Learned estimates of DFT results for real and hypothetical materials (not simulated directly)

1. glassy Hf47Ga10B43: ML-r2SCAN (remark: a learned potential made the glass; the modulus is about 15% above a fully relaxed glass's) E 183 GPa
2. melt-quenched amorphous Co67Ta33: ML-r2SCAN (remark: a learned potential made the glass; the modulus is about 15% above a fully relaxed glass's) E 170 GPa
3. glassy Y4Si78Te18: ML-r2SCAN+rVV10 (remark: a learned potential made the glass) E 66 GPa
4. glassy Ge29Se53S18: ML-r2SCAN+rVV10 (remark: a learned potential made the glass) E 13.7 GPa
5. glassy (ZrO2)0.777(SiO2)0.16(La2O3)0.037(B2O3)0.027: ML-r2SCAN+rVV10 (remark: a learned potential made the glass) E 119 GPa
6. glassy Si0.57Al0.39B0.04O0.949N0.557: ML-r2SCAN+rVV10 (remark: a learned potential made the glass) E 153 GPa
7. amorphous Hf50La50 oxynitride with 50% N: ML-r2SCAN+rVV10 (remark: a learned potential made the glass) E 100 GPa
8. melt-quenched amorphous Co53Fe13B26C8: ML-r2SCAN (remark: a learned potential made the glass; the modulus is about 15% above a fully relaxed glass's) E 203 GPa
9. amorphous Sr63Si37 oxide: ML-r2SCAN+rVV10 (remark: a learned potential made the glass) E 61 GPa
10. melt-quenched amorphous Zr74Cu26: ML-r2SCAN (remark: a learned potential made the glass; the modulus is about 15% above a fully relaxed glass's) E 68 GPa
11. glassy Si0.84Ga0.16O1.62N0.2: ML-r2SCAN+rVV10 (remark: a learned potential made the glass) E 80 GPa
12. glassy (Al2O3)0.408(HfO2)0.521(SrO)0.07: ML-r2SCAN+rVV10 (remark: a learned potential made the glass) E 144 GPa
13. amorphous Al37Si37Hf26 oxide: ML-r2SCAN+rVV10 (remark: a learned potential made the glass) E 106 GPa
14. glassy (Nb2O5)0.379(ZrO2)0.621: ML-r2SCAN+rVV10 (remark: a learned potential made the glass) E 98 GPa
15. glassy B52C39H9 (2.450 g/cm3): ML-r2SCAN+rVV10 (remark: a learned potential made the glass) E 329 GPa
16. amorphous As25Ge12Se63: ML-r2SCAN+rVV10 (remark: a learned potential made the glass) E 14.4 GPa
17. melt-quenched amorphous Fe58In27B15: ML-r2SCAN (remark: a learned potential made the glass; the modulus is about 15% above a fully relaxed glass's) E 93 GPa
18. amorphous Hf57Fe29La14 oxide: ML-r2SCAN+rVV10 (remark: a learned potential made the glass) E 120 GPa
19. glassy P81Te7S12: ML-r2SCAN+rVV10 (remark: a learned potential made the glass) E 26.7 GPa
20. glassy (La2O3)0.255(SrO)0.362(HfO2)0.295(Al2O3)0.087: ML-r2SCAN+rVV10 (remark: a learned potential made the glass) E 82 GPa
21. amorphous B71N29 at 2.315 g/cm³: ML-r2SCAN+rVV10 (remark: a learned potential made the glass) E 269 GPa
22. glassy Zn23Ti8Te69: ML-r2SCAN+rVV10 (remark: a learned potential made the glass) E 26.2 GPa
23. glassy Ga21Ge20Te28S31: ML-r2SCAN+rVV10 (remark: a learned potential made the glass) E 30.9 GPa
24. glassy (Ta2O5)0.713(TiO2)0.261(Nb2O5)0.026: ML-r2SCAN+rVV10 (remark: a learned potential made the glass) E 94 GPa